CsNaSiF6 in P312, trigonal was studied in ML-HSE06, where its electronic permittivity equals 1.86.